Machine-learning estimates, not calculations

crystal & theory & remark & work of separation (WoS) [J/m2] \\
\hline
TaAs (103) on a CuInSe2 (101) substrate & surrogate r2SCAN+rVV10 & this method failed a lab check: work of separation & 0.88 \\
Pt2Si (100) on an YGe (001) substrate & surrogate r2SCAN+rVV10 & - & 2.61 \\